# Learned estimates of DFT results for known or invented materials (not simulated directly)

Compound  Method  Remark  φBn [eV]
IrO2(110)/BiOI monolayer contact  ML-r2SCAN+rVV10 with HSE06 band edges  this method failed a lab check  0.02
monolayer GaS on Zn(10-10)  ML-r2SCAN+rVV10 with HSE06 band edges  this method failed a lab check  0.74
RuAl(110)/PtTe2 monolayer contact  ML-r2SCAN+rVV10 with HSE06 band edges  this method failed a lab check  0.96
Pd(110)/arsenene monolayer contact  ML-r2SCAN+rVV10 with HSE06 band edges  this method failed a lab check  0.98
As(0001)/GaS monolayer contact  ML-r2SCAN+rVV10 with HSE06 band edges  this method failed a lab check  0.76
Ru(10-11)/α-In2Se3 monolayer (octahedral In down) contact  ML-r2SCAN+rVV10 with HSE06 band edges  this method failed a lab check  -0.09
NiAl(110)/Bi2Se3 monolayer contact  ML-r2SCAN+rVV10 with HSE06 band edges  this method failed a lab check  -0.71
Ti3C2Cl2/BiOCl monolayer contact  ML-r2SCAN+rVV10 with HSE06 band edges  this method failed a lab check  -0.02